These calculated values have been blurred a little, so none is exact.

Modelling a defect pair of substitutional carbon on the oxygen site and substitutional gallium on the hafnium site in hafnium zirconium oxide HfZrO₄ (Pc, monoclinic, compositionally ordered alloy) (remark: the host may rearrange around C_O–Ga_Hf(+5); C_O–Ga_Hf(+5) may not be converged) with approximate HSE, one finds that the trap depth E_c − E_t (+5/+3) is about 3.4 eV.
Approximate HSE predicts the trap depth E_c − E_t (0/−2) for a defect pair of substitutional lanthanum on the hafnium site and substitutional yttrium on the hafnium site in baddeleyite-type HfO₂ (remark: the host may rearrange around La_Hf–Y_Hf(0)) to be about 5.17 eV.
For substitutional scandium on the cerium site in ceria (CeO₂) (remark: the host may rearrange around Sc_Ce(+1); the host may rearrange around Sc_Ce(+2)), approximate HSE gives the trap depth E_c − E_t (+2/+1) as about 2.71 eV.
We report the approximate HSE trap depth E_c − E_t (+1/0) for a defect pair of boron on the nitrogen site and substitutional carbon on the nitrogen site in h-BN (P6₃/mmc, hexagonal) as about 3.46 eV.
Result for Ti on Hf's site next to Y on Hf's site in HfO2 (Pca21), approximate HSE level, trap depth E_c − E_t (−1/−2): about 2.5 eV.
Our approximate HSE estimate of the trap depth E_c − E_t (+1/0) for Al on Ga's site next to Mn on Ga's site in wurtzite GaN (P63mc) is 2.8 eV.
Entry for Al on Zr's site next to Ti on Hf's site in HfZrO4 (Pc, an ordered alloy): approximate HSE trap depth E_c − E_t (−2/−3) = 0.55 eV.
Approximate HSE puts the trap depth E_c − E_t (−1/−2) for a defect pair of substitutional arsenic on the silicon site and a missing silicon atom in 4H-SiC (remark: As_Si–v_Si can rearrange into a lower defect) at 1.27 eV.
Approximate HSE trap depth E_c − E_t (0/−1) for a defect pair of substitutional cadmium on the gallium site and substitutional scandium on the gallium site in wurtzite GaN: about 2.66 eV.
The table lists the approximate HSE trap depth E_c − E_t (−2/−3) for Mg on Si's site next to a vacancy of Si in 4H-SiC (P63mc) (remark: Mg_Si–v_Si(-2) can rearrange into a lower defect; Mg_Si–v_Si(-3) can rearrange into a lower defect; Mg_Si–v_Si can rearrange into a lower defect) as about 0.6 eV.
When a defect pair of substitutional fluorine on the oxygen site and a missing oxygen atom in zircon-type ZrSiO₄ is treated with approximate HSE, the trap depth E_c − E_t (−1/−2) is 1.2 eV.
Result for Ga on Si's site next to interstitial Cu in α-quartz SiO2 (P3221), approximate HSE level, trap depth E_c − E_t (+1/0): about 5.0 eV.
In approximate HSE, the trap depth E_c − E_t (+2/0) associated with a defect pair of substitutional silicon on the indium site and a missing arsenic atom in CuAu-I ordered InGaAs₂ (P-4m2, tetragonal, compositionally ordered alloy) (remark: the host may rearrange around Si_In–v_As(0)) is about -0.07 eV.
